glassy In2O3–P2O5–ZnO–ZrO2 (30.5 mol% In2O3, 25.8 mol% P2O5, 23.4 mol% ZnO, 20.3 mol% ZrO2) | ML-r²SCAN+rVV10 (remark: a learned potential made the glass) | average cation coordination 5.02
LaCuPt2 (P4/mmm) | ML-DFT (r2SCAN) | Debye temperature 217 K
RbNaCdO2 (C2/c) | ML-r²SCAN shifted to the HSE06 gap | direct optical absorption onset E_onset at 1 μm⁻¹ 2.63 eV
Pd4InGeSb2 (Fmmm) | ML-DFT (r2SCAN) | luminous transmittance of a 10 nm thick film 24.7 %
Rb2TeO4 (P2_1/c) | ML-r²SCAN+rVV10 shifted to the HSE06 gap | optical absorption coefficient for vertical transitions at a wavelength of 589 nm 0.0 per μm
SnP2S6 (R3) | ML-r²SCAN+rVV10 and r²SCAN | stiffness coefficient c44 7.7 GPa
Rb2Na2Li2TlIn2Br9 (C2/c) | ML-r²SCAN with spin–orbit coupling | SOC-corrected r2SCAN band gap 2.82 eV
Fe5Au6Nb (Immm) | ML-DFT (r2SCAN) | product of resistivity and mean free path 14.7 ×10⁻¹⁶ Ω m²
Na6PS5Cl (Cc) | ML-hybrid DFT (HSE06) | estimated min. direct gap 3.34 eV
Sr2ZnO3 (C2/c), interstitial H | ML-r²SCAN, against HSE06's band edges | deepest defect level measured from the nearest band edge 1.15 eV
BaAg2Sb2 (P4/nmm) | ML-r²SCAN+rVV10 | interband ε2 at 0.75 eV 16.3
Rb3SnF7 (Cm) | ML-DFT (r2SCAN) | highest transverse thin-film piezoelectric coefficient e31,f 0.139 C/m2